Rough figures, taken from calculations and perturbed at random.

In approximate r2SCAN meta-GGA, the energy of the interstitial configuration in the interior of germanium, measured from the primary interface site associated with the Si0.5Ge0.5/Ge(001) heterojunction with H incorporated interstitially at the interface (at a coverage of 1.55 × 10¹⁴ atoms cm⁻²) (remark: the alloy is an ordered stand-in) is about 0.14 eV.
Using approximate HSE06 hybrid DFT, we find that the segregation energy from bulk Si for interstitial Cu at the Ge/Si(111) interface (at a coverage of 1.95 × 10¹⁴ atoms cm⁻²) (remark: another sort of site lies lower) is about 0.0 eV.
The predicted activation barrier for 3D migration (upper bound) for C migration by the interstitial mechanism in InGaAs2 (P-4m2, ordered zinc-blende, charge 0, unpaired electrons: 2) (remark: The search reached its limit of time before it had tried every likely hop, so a lower path is likelier than usual; In r2SCAN, with 0 unpaired electrons, a form that isn't compact lies up to 0.2 eV below the one that the barrier counts from; In r2SCAN, at the highest saddle, a mostly filled level lies 0.22 eV above the host's conduction edge, so with that method's gap the defect may not hold this charge there; In HSE06 the form with 0 unpaired electrons is 0.08 eV lower, and its own barrier is 0.68 eV), using approximate r2SCAN meta-GGA, is 2.0 eV.
The predicted ΔE_seg (In0.5Ga0.5P bulk → interface) for Ge in place of Al, Ga or In at the interface of In0.5Al0.5P on In0.5Ga0.5P(001) (1.55×10¹⁴ per cm²), using approximate r2SCAN meta-GGA, is about -0.03 eV.
Modelling Sb substituting for Ge or Si at the Si0.75Ge0.25/Si(001) heterointerface (at a coverage of 0.84 × 10¹⁴ atoms cm⁻²) (remark: the alloy is an ordered stand-in) with approximate r2SCAN meta-GGA, one finds that the segregation energy from bulk Si is about -0.05 eV.
For the valence band offset Ev(In0.3125Al0.6875N) − Ev(Al0.25Ga0.75N) of the junction between InxAl1−xN (x = 0.3125) and AlxGa1−xN (x = 0.25) on a (10−10) GaN substrate (remark: this method failed a lab check: barrier for holes), approximate HSE06+SOC yields 0.0 eV.
Checked the approximate r2SCAN+rVV10 with HSE06 band edges conduction band offset Ec(GaS) − Ec(In2Se3-oct) for a GaS/In2Se3-oct van der Waals heterostructure and got 2.16 eV.
For La on Hf's site next to a vacancy of O in HfSiO4 (I41/amd), approximate HSE06 hybrid DFT gives the complex binding energy (> 0 is attractive) for neutral defects as about 3.33 eV.
Method: approximate HSE06 hybrid DFT; property: site energy for In-site substitution in the third atomic plane of InP (referenced to the main interfacial site); structure: Ga in place of Al or In at the interface of In0.5Al0.5As on InP(001) (1.43×10¹⁴ per cm²); value: about 0.10 eV.
